Approximate values from a learned model for possibly hypothetical materials (not first-principles results):

## Sr2MgWN4 [Pmmn], neutral N vacancy, N-rich
ML-r2SCAN results
ΔEf: 3.3 eV

## junction between InGaAs (In fraction 0.3125) and In0.4375Al0.5625As0.875Sb0.125 on a (001) GaAs0.375P0.625 substrate
ML-HSE06 + spin-orbit coupling results
remark: this method failed a lab check
hole barrier from the first layer into the second layer: 0.0 eV

## CaLa8Cu4 [I4/m], (3 1 0) facet
ML-r2SCAN results
WF: 2.9 eV

## Os(0001)/Ti-terminated CaTiO3(010) (orthorhombic perovskite type) interface
ML-r²SCAN+rVV10 results
remark: this method failed a lab check
interface separation energy: 1.8 J/m2

## Zr2MoCu [Fm-3m]
ML-r2SCAN results
free-carrier plasma frequency: 4.9 eV

## TiS2/1L-BiOBr junction
ML-r²SCAN+rVV10 with HSE06 band edges results
remark: this method failed a lab check
n-type SBH: 1.1 eV

## C5H10N2O8Zn [P-1]
ML-r²SCAN+rVV10 results
formation energy per atom: -0.8 eV per atom

## Cs4Sc3H6Au2I17 [C2]
ML-r²SCAN+rVV10 results
electron effective mass: 3 m_0

## melt-quenched amorphous Hf–C–N–H (12 at.% Hf, 15 at.% C, 30 at.% N and 43 at.% H, 2.577 g/cm3)
ML-r²SCAN+rVV10 results
remark: a learned potential made the glass
formation energy E_f: -0.5 eV per atom

## Cs2K2RbNaPu2O10 [Immm], H interstitial (H_i)
ML-r²SCAN with HSE06 band edges results
remark: further charges may be stable
(0/1+) CTL above the VBM: 2.0 eV

## amorphous Al34Ta34La32 oxide
ML-r²SCAN+rVV10 results
remark: a learned potential made the glass
formation energy E_f: -3.4 eV per atom

## Hg2P2O7·2H2O [P-1], La on Hg's site
ML-HSE06 results
remark: further charges may be stable
(1-/0) CTL above the VBM: 3.4 eV

## GaAlTeO6 [Cmmm]
ML-r2SCAN results
directionally averaged lattice thermal conductivity κl at room temperature for a monoisotopic composition (Peierls–Boltzmann equation, r2SCAN): 26 W/m·K

## PbSe2 [Pa-3], (100) surface
ML-r²SCAN+rVV10 results
ionisation energy: 4.4 eV

## Mg6B4O3 [P3m1]
ML-r2SCAN results
shear modulus of elasticity: 90 GPa

## a-SiO2/a-HfO2 (oxide layer: 50% Tb + 50% Th)
ML-r2SCAN results
remark: a learned potential made the glass; this method failed a lab check; the HfO2 is largely crystalline
Vt shift: -0.39 V

## V7RhB8 [Pmmn], (0 0 1) facet
ML-r2SCAN results
oxygen adsorption energy calculated with the r²SCAN functional: -0.3 eV

## melt-quenched amorphous Ge–As–Te–S (17 at.% Ge, 29 at.% As, 44 at.% Te and 10 at.% S)
ML-r²SCAN with HSE06's shift results
remark: a learned potential made the glass; this method failed a lab check
estimated Tauc optical gap: 0.8 eV

## CoGeO3 (cobalt metagermanate) [R3c]
ML-r²SCAN+U results
estimated bandgap: 2.3 eV

## BeAu on ZnS(001)
ML-r²SCAN with HSE06 band edges results
remark: this method failed a lab check
n-type SBH: 1.3 eV

## tetragonal CuBSe2(110) on cubic PtP2(100)
ML-r²SCAN+rVV10 with HSE06 band edges results
hole barrier from the film into the substrate: 0.1 eV

## Pt3Sn(111)/1L-BiOCl junction
ML-r²SCAN+rVV10 with HSE06 band edges results
remark: this method failed a lab check
n-type SBH: 0.3 eV

## ScPd on InGaAs2(110)
ML-r2SCAN results
interface energy: -0.1 J/m2

## Li on β-Ga2O3(001)
ML-r²SCAN with HSE06 band edges results
remark: this method failed a lab check
n-type SBH: -0.3 eV

## Sr2Au3Ga [Pmm2]
ML-r2SCAN results
free-carrier plasma frequency: 4.7 eV

## orthorhombic TiSi(001)/SiO2(001) [I-42d] contact
ML-r²SCAN+rVV10 with HSE06 band edges results
remark: this method failed a lab check
n-type SBH: 3.0 eV

## Ni(001)/MgO(001) (rock salt type) interface
ML-r²SCAN+rVV10 with HSE06 band edges results
n-type SBH: 3.4 eV

## MgCrO4 (magnesium chromate) [Pnma]
ML-r²SCAN+U results
effective mass (holes): 3 m_0

## junction between BiLuO3 and SrZr0.75Hf0.25O3 on a (001) Ca0.5Pb0.5Zr0.5Sn0.5O3 substrate
an ML model of a dielectric-dependent hybrid + spin-orbit coupling results
remark: this method failed a lab check
electron barrier from the first layer into the second layer: 1.0 eV

## YS (yttrium monosulfide) [Fm-3m], (1 0 0) facet
ML-r2SCAN results
sulfur adsorption energy calculated with the r²SCAN functional: -1.5 eV

## junction between β-(In0.125Ga0.875)2O3 and β-(Al0.75In0.25)2O3 on a (001) β-Ga2O3 substrate
an ML model of a dielectric-dependent hybrid + spin-orbit coupling results
remark: this method failed a lab check
electron barrier from the first layer into the second layer: 1.0 eV

## ZrSc4W2C2N7 [Cm]
ML-r2SCAN results
free-carrier plasma frequency: 2.2 eV